Learned estimates of DFT results for possibly hypothetical materials

| formula | symmetry | case | theory | remark | result |
|---|---|---|---|---|---|
| SiO2/TaV interface | - | - | ML-r2SCAN | a learned potential made the glass | W_sep (unrelaxed) 2.5 J/m2 |
| amorphous Si67Zr33 oxynitride with 40% N | - | - | ML-r2SCAN | a learned potential made the glass | formation energy per atom -2.2 eV/atom |
| amorphous Fe82Zr18 oxynitride with 15% N | - | - | ML-r²SCAN with HSE06's shift | a learned potential made the glass; this method failed a lab check | predicted E_Tauc 3.4 eV |
| Sn(100)–rock salt-type KBr(001) interface | - | - | ML-r²SCAN+rVV10 with HSE06 band edges | - | ΦBn 2.7 eV |
| orthorhombic Ca5Cu4V6O24 | Fddd | - | ML-HSE06 | - | predicted energy gap 3.6 eV |
| amorphous Zr43La27B24Sr6 oxide | - | - | ML-r2SCAN | a learned potential made the glass | static dielectric constant 19 |
| rhombohedral Ga3SbSe2 | R3m | - | ML-r²SCAN+rVV10 | - | bulk modulus B0 34 GPa |
| orthorhombic V2Cu5As3 | C222 | interstitial arsenic diffusion, path: the easiest | ML-r²SCAN on a learned potential's paths | - | barrier height for migration 0.6 eV |
| tetragonal ScAl3As4 | I-42m | - | ML-r²SCAN+rVV10 | - | isotopically pure average lattice thermal conductivity at room temperature (r2SCAN, BTE) 20 W/m-K |
| junction between Sr0.5Pb0.5Zr0.5Sn0.5O3 and NaNbO3, strained to LaScO3 (001) | - | - | an ML model of a dielectric-dependent hybrid + spin-orbit coupling | this method failed a lab check | VBO (Sr0.5Pb0.5Zr0.5Sn0.5O3 relative to NaNbO3) 0.5 eV |
| junction between NaSbO3 and K0.5Ag0.5NbO3, strained to BaTi0.75Ge0.25O3 (001) | - | - | an ML model of a dielectric-dependent hybrid + spin-orbit coupling | this method failed a lab check | VBO (NaSbO3 relative to K0.5Ag0.5NbO3) -1.0 eV |
| Pnma BaCu2S2(100) on Fd-3m Ag2MoO4(110) | - | - | ML-r²SCAN+rVV10 | this method failed a lab check | ideal work of separation 1.3 J/m2 |